# Predictions of a model fitted to DFT (not calculations)

compound	theory	remark	threshold shift [V]
amorphous SiO2–HfO2 dielectric stack incorporating a layer of Ta–V–O with cation fractions of 75% Ta and 25% V	ML-r2SCAN	a learned potential made the glass; this method failed a lab check; the HfO2 is largely crystalline	-0.29
amorphous SiO2–HfO2 dielectric stack incorporating a layer of Li–Eu–O with cation fractions of 75% Li and 25% Eu	ML-r2SCAN	a learned potential made the glass; this method failed a lab check; the HfO2 is largely crystalline	-0.77
amorphous SiO2–HfO2 dielectric stack incorporating a layer of In–Te–O with cation fractions of 75% In and 25% Te	ML-r2SCAN	a learned potential made the glass; this method failed a lab check; the HfO2 is largely crystalline	-0.25
amorphous SiO2–HfO2 dielectric stack incorporating a layer of Nd–Nb–O with cation fractions of 75% Nd and 25% Nb	ML-r2SCAN	a learned potential made the glass; this method failed a lab check; the HfO2 is largely crystalline	-0.43
amorphous SiO2/HfO2 with an oxide layer of 50% Na and 50% Ba	ML-r2SCAN	a learned potential made the glass; this method failed a lab check; the HfO2 is largely crystalline	-1.50
amorphous SiO2–HfO2 dielectric stack incorporating a layer of Li–U–O with cation fractions of 50% Li and 50% U	ML-r2SCAN	a learned potential made the glass; this method failed a lab check; the HfO2 is largely crystalline	-0.59
amorphous SiO2/HfO2 with an oxide layer of 75% Yb and 25% Hg	ML-r2SCAN	a learned potential made the glass; this method failed a lab check; the HfO2 is largely crystalline	-0.55
amorphous SiO2–HfO2 dielectric stack incorporating a layer of P–Yb–O with cation fractions of 50% P and 50% Yb	ML-r2SCAN	a learned potential made the glass; this method failed a lab check; the HfO2 is largely crystalline	-0.23
amorphous SiO2–HfO2 dielectric stack incorporating a layer of Dy–Te–O with cation fractions of 75% Dy and 25% Te	ML-r2SCAN	a learned potential made the glass; this method failed a lab check; the HfO2 is largely crystalline	-0.42
amorphous SiO2–HfO2 dielectric stack incorporating a layer of Pa–W–O with cation fractions of 75% Pa and 25% W	ML-r2SCAN	a learned potential made the glass; this method failed a lab check; the HfO2 is largely crystalline	-0.24
amorphous SiO2–HfO2 dielectric stack incorporating a layer of Ba–Te–O with cation fractions of 50% Ba and 50% Te	ML-r2SCAN	a learned potential made the glass; this method failed a lab check; the HfO2 is largely crystalline	-1.04
SiO2/HfO2 (amorphous, dipole layer: Na oxide)	ML-r2SCAN	a learned potential made the glass; this method failed a lab check; the HfO2 is largely crystalline	-1.63
amorphous SiO2/HfO2 with a dipole layer of Ac oxide (3.6×10¹⁴ cations/cm²)	ML-r2SCAN	a learned potential made the glass; this method failed a lab check; the HfO2 is largely crystalline	-0.60
amorphous SiO2–HfO2 dielectric stack incorporating a layer of Ca–Eu–O with cation fractions of 75% Ca and 25% Eu	ML-r2SCAN	a learned potential made the glass; this method failed a lab check; the HfO2 is largely crystalline	-0.77
amorphous SiO2–HfO2 dielectric stack incorporating a layer of In–Al–O with cation fractions of 50% In and 50% Al	ML-r2SCAN	a learned potential made the glass; this method failed a lab check; the HfO2 is largely crystalline	-0.01
amorphous SiO2–HfO2 dielectric stack incorporating a layer of Ti–Tl–O with cation fractions of 75% Ti and 25% Tl	ML-r2SCAN	a learned potential made the glass; this method failed a lab check; the HfO2 is largely crystalline	-0.35
amorphous SiO2/HfO2 with an oxide layer of 75% Dy and 25% Zr	ML-r2SCAN	a learned potential made the glass; this method failed a lab check; the HfO2 is largely crystalline	-0.31
amorphous SiO2–HfO2 dielectric stack incorporating a layer of Ho–B–O with cation fractions of 75% Ho and 25% B	ML-r2SCAN	a learned potential made the glass; this method failed a lab check; the HfO2 is largely crystalline	-0.28
amorphous SiO2–HfO2 dielectric stack incorporating a layer of Ca–Ge–O with cation fractions of 50% Ca and 50% Ge	ML-r2SCAN	a learned potential made the glass; this method failed a lab check; the HfO2 is largely crystalline	-0.47
amorphous SiO2–HfO2 dielectric stack incorporating a layer of Sm–Na–O with cation fractions of 75% Sm and 25% Na	ML-r2SCAN	a learned potential made the glass; this method failed a lab check; the HfO2 is largely crystalline	-0.87
amorphous SiO2–HfO2 dielectric stack incorporating a layer of Cs–Sc–O with cation fractions of 75% Cs and 25% Sc	ML-r2SCAN	a learned potential made the glass; this method failed a lab check; the HfO2 is largely crystalline	-1.75
amorphous SiO2/HfO2 with an oxide layer of 75% Po and 25% In	ML-r2SCAN	a learned potential made the glass; this method failed a lab check; the HfO2 is largely crystalline	-0.72
amorphous SiO2–HfO2 dielectric stack incorporating a layer of Ag–P–O with cation fractions of 50% Ag and 50% P	ML-r2SCAN	a learned potential made the glass; this method failed a lab check; the HfO2 is largely crystalline	-0.86
amorphous SiO2/HfO2 with a dipole layer of Po oxide (10.9×10¹⁴ cations/cm²)	ML-r2SCAN	a learned potential made the glass; this method failed a lab check; the HfO2 is largely crystalline	-0.84